Estimates for ideal, clean interfaces

ML-estimated r²SCAN+rVV10 gives Fd-3m MgCu2(111) on Fm-3m Au(111) a work of separation of 2.96 J/m². ML-estimated r²SCAN+rVV10 predicts that Fd-3m LaNi2(100) on Ibam Na3AgO2(001) (remark: this method failed a lab check: work of separation) has a work of separation of 1.66 J/m². ML-estimated r²SCAN+rVV10 gives TbNiSb(100)/PbTe(100) a work of separation of 1.29 J/m². ML-estimated r²SCAN+rVV10 gives Mo(110)/CoGa(111) a work of separation of 4.78 J/m². ML-estimated r²SCAN+rVV10 gives HoMg(100)/Pd(111) a work of separation of 4.3 J/m². ML-estimated r²SCAN+rVV10 gives Pt(111)/Na₃Sb(10-10) (remark: this method failed a lab check: work of separation) a work of separation of 1.48 J/m². ML-estimated r²SCAN+rVV10 gives ZrSiS(001)/TaSi₂(0001) a work of separation of 1.16 J/m². ML-estimated r²SCAN+rVV10 predicts that Pm-3m NbIr3(100) on P4/mmm PdHg(101) has a work of separation of 3.46 J/m². ML-estimated r²SCAN+rVV10 gives ZrAl₃(001)/ZrPtGe(100) a work of separation of 3.64 J/m². ML-estimated r²SCAN+rVV10 predicts that P63/mmc Cr2AlC(0001) on Cmcm YGe3(001) has a work of separation of 3.47 J/m². ML-estimated r²SCAN+rVV10 predicts that Ag(111)/Ba₂In₂O₅(100) (remark: this method failed a lab check: work of separation) has a work of separation of 1.11 J/m². ML-estimated r²SCAN+rVV10 predicts that Pm-3m FeNi3(100) on P4/mmm MnPt(001) has a work of separation of 4.67 J/m².